# Learned estimates of DFT results for known or invented materials (not calculations)

With ML-r2SCAN, quasi-harmonic to first order, we obtain for ZnAlAsS (R3m) a mean linear thermal expansion at 300 K by r2SCAN of 7 10⁻⁶/K. With ML-HSE06+SOC, we obtain for the Al₀.₀₆₂₅Ga₀.₉₃₇₅As₀.₅₆₂₅Sb₀.₄₃₇₅/GaSb heterojunction, pseudomorphic on InP(001) (remark: this method failed a lab check) a hole barrier from the first layer into the second of -0.5 eV. Calculations on the (111) surface of RuTe (Pm3̄m) with ML-r2SCAN yield a work function of 4.6 eV. Calculations on the (113) surface of AlPt (P4/mmm) with an ML model of the study of adsorption in HSE06+D4 (starting from r2SCAN+rVV10's structures) yield an adsorption energy of H by HSE06+D4 of -0.4 eV. Calculations on KBaIn2Sb2 (P-3m1) with ML-r2SCAN yield a bulk modulus of 26 GPa. With ML-HSE06+SOC, we obtain for the Ga₀.₆₈₇₅In₀.₃₁₂₅P/Mg₀.₁₂₅Zn₀.₈₇₅S heterojunction, pseudomorphic on GaAs(110) (remark: this method failed a lab check) an electron barrier from the first layer into the second of -0.1 eV. With ML-HSE06, we obtain for the Ce_Zn defect in ordered Mg₀.₅Zn₀.₅Se (R3m) (remark: further charges may be stable) a transition level above valence band (+1/0) of 2.7 eV. With ML-RPBE, we obtain for the (112) surface of PtS (P4₂/m) an adsorption energy of H by RPBE of -0.3 eV. With ML-r2SCAN, we obtain for a MgSi gate electrode on SiO₂ (remark: a learned potential made the glass) a unrelaxed work of separation of 1.4 J/m². With ML-r2SCAN, we obtain for amorphous Hf62Ti28Ge10 oxide (remark: a learned potential made the glass) a static dielectric constant of 20. With ML-r2SCAN, we obtain for Ge₃La₄Y₂ (P4/nbm) (remark: without LO-TO splitting) a top optical phonon of 174 cm⁻¹. Calculations on PtO₂(110) contacted by CrO₂(110) with ML-r2SCAN+rVV10 with HSE06 band edges (remark: this method failed a lab check) yield an electron barrier of 1.1 eV. Calculations on TbHg(100) on a cubic ZnS(100) substrate with ML-r2SCAN+rVV10 (remark: this method failed a lab check) yield a work of separation of 2.9 J/m². Calculations on amorphous B-Si-Al-O (cation ratio B:Si:Al = 59:30:11) with ML-r2SCAN (remark: a learned potential made the glass) yield a static dielectric constant of 3.8. With ML-r2SCAN+rVV10 with HSE06 band edges, we obtain for the V_Te defect in Cd₂Hg₂MgTe₅ (I4̄m2) (in the growth that favours it most) (remark: further charges may be stable) a formation energy with Fermi level in mid gap of 1.4 eV. Calculations on AsC₄Zr₆ (Cmcm) with ML-r2SCAN yield an energy of formation of -1.1 eV per atom.